Estimates, from a fitted model

# ML-estimated band gap [eV]; ML-estimated thermal conductivity [W/(cm K)]
KYSe2S8 [P21/c], 2.1 0.0106
Zn0.98Fe0.02F2, 7.5 0.062
Ga0.4B0.6N, 5.0 0.260
Pd0.9Ru0.1SeS, 0.75 0.056
ZnCo2As2H2O9, 3.3 0.0215
In32Al6Te21, 0.62 0.0062
V6H2Ni4S3O26, 2.2 0.0276
Cu2PbSe2, 0.75 0.0066
PdEu2CaO5, 2.0 0.0392
CsFe2I0.79Br4.21, 2.9 0.0064
Ba4Ga5Ag0.25Au0.75C12, 1.9 0.054
PbTe0.15Ag0.35Se0.35S0.15, 0.37 0.00327
Al3NaGeO7, 6.1 0.0353
LuAg3S3, 1.7 0.00488
YTlS2, 2.1 0.0146
Sr2NdSe5In, 2.3 0.0075